Machine-learning estimates, not calculations

At the surrogate HSE06 level, a single P atom replacing N and one Te atom in place of a host N atom on neighbouring sites in wurtzite GaN shows an energy lowering upon pairing, P_N(+1) + Te_N(+2) → P_N–Te_N(+3) of 0.67 eV.
At the surrogate HSE06 level, the N_Ge-N_i complex in diamond-cubic Ge (Fd-3m) shows a binding energy for N_Ge(0) + N_i(0) → N_Ge–N_i(0) of 2.08 eV.
At the ML-predicted HSE06 level, a Ti atom occupying a Si site paired with interstitial Ni in 4H-SiC shows a binding energy (positive if they attract) (Ti_Si(0) + Ni_i(0) → Ti_Si–Ni_i(0)) of 0.55 eV.
At the ML-predicted HSE06 level, the Bi interstitial in the -1 charge state in CaF2 (fluorite-type) shows a migration enthalpy of 1.06 eV.